Surrogate-model predictions

surrogate r2SCAN+rVV10 gives a film of PtGe2(110) on YGe3(001) a work per unit area to separate the interface into two free surfaces of 1.56 J/m2.

surrogate r2SCAN+rVV10 predicts that a film of ThNi2(10-10) on Pb(111) has a work per unit area to separate the interface into two free surfaces of 2.43 J/m2.

surrogate r2SCAN+rVV10 predicts that F-43m GaP(110) on Cmcm Sr2Ta2O7(010) has a work per unit area to separate the interface into two free surfaces of 0.85 J/m2.

surrogate r2SCAN+rVV10 predicts that a film of HoRh(110) on CdCl2(0001) (remark: this method failed a lab check: work of separation) has a work per unit area to separate the interface into two free surfaces of 0.69 J/m2.

surrogate r2SCAN+rVV10 predicts that a film of Mo2GaC(10-10) on Co2AlSi2(11-20) has a work per unit area to separate the interface into two free surfaces of 2.15 J/m2.

surrogate r2SCAN+rVV10 predicts that P63/mmc Er(0001) on Fd-3m LuIr2(111) has a work per unit area to separate the interface into two free surfaces of 4.39 J/m2.

surrogate r2SCAN+rVV10 predicts that a film of LiPb(11-20) on NbGe2(10-10) has a work per unit area to separate the interface into two free surfaces of 1.58 J/m2.

surrogate r2SCAN+rVV10 predicts that P21/c Bi2O3(010) on Pnnm FeP2(001) has a work per unit area to separate the interface into two free surfaces of 0.86 J/m2.

surrogate r2SCAN+rVV10 gives a film of LiPd(0001) on Ti(0001) a work per unit area to separate the interface into two free surfaces of 4.61 J/m2.

surrogate r2SCAN+rVV10 predicts that a film of Si3Ge(110) [diamond structure (100)] on SrMoO4(001) has a work per unit area to separate the interface into two free surfaces of 1.38 J/m2.

surrogate r2SCAN+rVV10 gives a film of BaB2O4(11-20) on Ca2PI(0001) a work per unit area to separate the interface into two free surfaces of 0.4 J/m2.

surrogate r2SCAN+rVV10 gives a film of FeP2(001) on PtF4(110) a work per unit area to separate the interface into two free surfaces of 1.85 J/m2.

surrogate r2SCAN+rVV10 gives Pm-3m ScAl3(111) on P4/mmm NbRu(101) a work per unit area to separate the interface into two free surfaces of 3.57 J/m2.

surrogate r2SCAN+rVV10 predicts that P63/mmc Lu(0001) on Pnma ZrGe(001) has a work per unit area to separate the interface into two free surfaces of 2.78 J/m2.

surrogate r2SCAN+rVV10 predicts that a film of TaAs(001) on InBO3(10-11) (remark: this method failed a lab check: work of separation) has a work per unit area to separate the interface into two free surfaces of 2.23 J/m2.

surrogate r2SCAN+rVV10 predicts that a film of MgPd(100) on RbAlF4(001) (remark: this method failed a lab check: work of separation) has a work per unit area to separate the interface into two free surfaces of 0.21 J/m2.